Estimates for ideal, clean interfaces

| Compound | Functional | Remark | Work of separation [J/m²] |
|---|---|---|---|
| Fd-3m NdPt2(110) on P21/c Pd7Se2(001) | surrogate r2SCAN+rVV10 | - | 2.95 |
| film of hexagonal Co(101̄0) on cubic NaBr(110) | surrogate r2SCAN+rVV10 | this method failed a lab check: work of separation | 0.79 |
| film of pyrochlore Bi₂Ir₂O₇(100) on cubic C(110) | surrogate r2SCAN+rVV10 | this method failed a lab check: work of separation | 1.94 |
| film of AuCu3-type TmIn₃(110) on cubic BP(110) | surrogate r2SCAN+rVV10 | this method failed a lab check: work of separation | 2.14 |
| film of cubic ZrB₁₂(100) on tetragonal FePt(001) | surrogate r2SCAN+rVV10 | - | 5.05 |
| film of zircon-type ZrSiO₄(100) on cubic CsPbCl₃(100) | surrogate r2SCAN+rVV10 | - | 0.89 |
| CuZn(110)/Mo₅Si₃(101) | surrogate r2SCAN+rVV10 | this method has passed no lab check, and failed one on pairs that react | 3.14 |
| Rh(001) on Sr-ended SrZrO3(010) (orthorhombic perovskite structure) | surrogate r2SCAN+rVV10 | this method failed a lab check: a work of adhesion's change between two substrates | 1.35 |
| Pm-3m TmAu(111) on Pm-3m HoRh(111) | surrogate r2SCAN+rVV10 | - | 3.51 |
| film of hexagonal Zr(0001) on tetragonal Ta₅Si₃(211) | surrogate r2SCAN+rVV10 | - | 3.97 |
| film of tetragonal Ta₂Si(211) on orthorhombic Ge₂ON₂(100) | surrogate r2SCAN+rVV10 | this method failed a lab check: work of separation | 3.25 |
| film of cubic LaPd₃(111) on hexagonal YCu₅(101̄0) | surrogate r2SCAN+rVV10 | - | 2.61 |
| film of α-MoB(001) on cubic LiBr(110) | surrogate r2SCAN+rVV10 | this method failed a lab check: work of separation | 0.46 |
| film of fluorite ThO₂(111) on trigonal MgBr₂(0001) | surrogate r2SCAN+rVV10 | - | 0.33 |
| film of cubic Fe(100) on tetragonal CoPt(001) | surrogate r2SCAN+rVV10 | - | 4.24 |
| Hf(0001)/Mo₅Si₃(101) | surrogate r2SCAN+rVV10 | this method has passed no lab check, and failed one on pairs that react | 4.48 |
| P63mc ZnO(0001)B on R-3m Al4C3(0001) | surrogate r2SCAN+rVV10 | - | 2.11 |
| film of trigonal Ge₂As₂Te₅(0001) on tetragonal AgYTe₂(101) | surrogate r2SCAN+rVV10 | - | 0.32 |
| film of hexagonal C(0001) on α-AlAsO₄(0001) | surrogate r2SCAN+rVV10 | this method failed a lab check: work of separation | 0.29 |
| film of tetragonal PaAs₂(001) on rock-salt TbN(100) | surrogate r2SCAN+rVV10 | this method failed a lab check: work of separation | 1.13 |
| film of fluorite-type NiSi₂(111) on tetragonal MoSi₂(001) | surrogate r2SCAN+rVV10 | - | 2.46 |
| Pm-3m FeRh(100) on Fd-3m ZnAl2O4(100) | surrogate r2SCAN+rVV10 | this method failed a lab check: work of separation | 3.07 |
| film of β-Ta₂N(112̄1̄) on tetragonal AgInSe₂(110) | surrogate r2SCAN+rVV10 | this method failed a lab check: work of separation | 2.09 |
| film of trigonal IrGe₄(0001) on orthorhombic Cu₃Sn(021) | surrogate r2SCAN+rVV10 | - | 1.99 |
| film of rhombohedral LaCuO₃(112̄0) on orthorhombic Na₂PtO₂(001) | surrogate r2SCAN+rVV10 | this method failed a lab check: work of separation | 1.23 |
| film of CsCl-type TbZn(111) on rhombohedral Sb₂Te₂Se(0001) | surrogate r2SCAN+rVV10 | this method failed a lab check: work of separation | 2.34 |
| film of cubic LaPd₃(100) on AlB2-type YbSi₂(101̄1) | surrogate r2SCAN+rVV10 | - | 3.08 |
| Cmcm Ta3N5(110) on Fd-3m MgAl2O4(111) | surrogate r2SCAN+rVV10 | - | 2.35 |
| film of cubic LuMg(110) on hexagonal TiSe(101̄0) | surrogate r2SCAN+rVV10 | - | 1.85 |
| Fm-3m Al(111) on Pbam Pb3O4(100) | surrogate r2SCAN+rVV10 | this method failed a lab check: work of separation | 3.17 |
| Al(111) on WB(112) (α-MoB structure) | surrogate r2SCAN+rVV10 | this method has passed no lab check, and failed one on pairs that react | 2.93 |
| Sc(0001)/B-terminated ReB₂(0001) | surrogate r2SCAN+rVV10 | this method has passed no lab check, and failed one on pairs that react | 5.13 |